# Predictions of a model fitted to DFT for real and hypothetical materials (not calculations)

We ran ML-r²SCAN+rVV10 with HSE06 band edges on monolayer Sb2Te3 on HfTe2 (remark: this method failed a lab check) and found that its n-type Schottky barrier is 0.36 eV.
We ran ML-r²SCAN+rVV10 with HSE06 band edges on the single-layer BiOBr/RuAl(110) interface (remark: this method failed a lab check) and found that its n-type Schottky barrier is -0.44 eV.
When monolayer SnSe on PtTe is calculated with ML-r²SCAN+rVV10 with HSE06 band edges (remark: this method failed a lab check), the n-type Schottky barrier is 1.23 eV.
We ran ML-r²SCAN+rVV10 with HSE06 band edges on the single-layer PbI2/Rh(111) interface (remark: this method failed a lab check) and found that its n-type Schottky barrier is 0.19 eV.